Approximate values from a learned model for known or invented materials.

[an ML model of a dielectric-dependent hybrid + SOC] PbTiO₃/KNbO₃, pseudomorphic on BiAl₀.₂₅Sc₀.₇₅O₃(001) (remark: this method failed a lab check): valence band offset (PbTiO₃ relative to KNbO₃) = 1.05 eV
[ML-r2SCAN] Al₃Ni₂GeRh₆ (211) (Fm3̄m): vacuum work function = 4.52 eV
[ML-r2SCAN+rVV10] TiN(001) on top of V₂C(110) (remark: this method failed a lab check): separation work = 3.21 J/m^2
[ML-r2SCAN+U] Fr₂PuBr₆ (Fm3̄m): ΔEf = -1.86 eV/atom
[ML-r2SCAN] Hf₄P₂HCl (P3m1): bulk modulus B = 106 GPa
[ML-r2SCAN] YScPdCu (Amm2): shear modulus of elasticity = 24.4 GPa
[ML-r2SCAN] Ru-doped Ta at 750 K: intergranular segregation free energy = -0.43 eV
[ML-r2SCAN+rVV10 with HSE06 band edges] film of Nb(111) on GaS(0001) (remark: this method failed a lab check): n-type barrier height = 1.20 eV
[ML-r2SCAN] Ag₃Au₁₂Zn (P4/mmm): predicted Eg = 0.00 eV
[ML-r2SCAN] a-SiO₂/a-HfO₂ heterostructure with a ternary oxide interlayer of 50 cation% Na and 50 cation% V (remark: a learned potential made the glass; this method failed a lab check; the HfO2 is largely crystalline): shift in threshold voltage = -1.096 V
[ML-r2SCAN] Li₆PS₅I (C2): bulk modulus B = 27.5 GPa
[ML-HSE06] WMo3Te8 (P63/mmc), Br on Mo's site (remark: further charges may be stable): E(+/0) - E_VBM = 0.38 eV